Estimates from a network trained on simulations (not simulated directly).

Q: What does ML-r2SCAN+rVV10 give for Fr2S in Fm-3m, no. 225?
A: The hole effective mass is 2.55 mₑ.

Task: estimate the ML-r2SCAN+U+rVV10 result for Cu2FeAlO5 in P1.
Answer: electron effective mass 6.0 mₑ

Q: What does ML-r2SCAN+rVV10 give for RhSe6Cl3 in R-3c, no. 167 (remark: without LO-TO splitting)?
A: The highest optical phonon frequency at Γ is 292 cm-1.

Q: What does ML-r2SCAN meta-GGA give for Ag3Hf on amorphous ZrO2 with 7 O/nm² between them (remark: a learned potential made the glass; this method failed a lab check)?
A: The eWF is 4.26 eV.